Machine-learning estimates (not first-principles results)

Formula  Symmetry  Case  Method  Result
Ca2GaO6V  P21/c, monoclinic  -  ML-r2SCAN+U  estimated E_gap 2.28 eV
FeSSe  P21/c, monoclinic  neutral sulfur vacancy defect, S-rich  ML-r2SCAN+rVV10  E_f 3.34 eV